Estimated by a model fitted to DFT

monoclinic ZrO2, first-neighbour pair formed by a vacancy on the Zr sublattice and an extra Co atom between lattice sites by ML-estimated HSE06 → binding energy (attraction positive) for v_Zr(-4) + Co_i(+1) → v_Zr–Co_i(-3) 2.56 eV
m-HfO2, complex of interstitial Na and substitutional Mn on the Hf site at nearest-neighbour separation by surrogate HSE06 → neutral binding energy 4.41 eV